compound & space group & method & elastic stiffness C12 [GPa] \\
\hline
LaAgSe$_{4}$ & P2/c & ML-r²SCAN+rVV10 & 37 \\
Cu$_{4}$Zr$_{3}$Si$_{4}$ & Immm & ML-r²SCAN & 116 \\